These calculated values have been blurred a little, so none is exact

compound, symmetry, case, theory, binding energy (positive if they attract) (P_Si(+1) + H_i(-1) → P_Si–H_i(0)) [eV]
HfSiO4, I41/amd, P on Si's site next to interstitial H, approximate HSE, 0.8